* Al13P10S3Sb in P3, no. 143: ML-r²SCAN and r²SCAN+rVV10 ion-clamped dielectric constant 7.1
* Rb3CaLaRh6Au11 in F-43m: ML-DFT (r2SCAN) heat of formation -0.2 eV atom⁻¹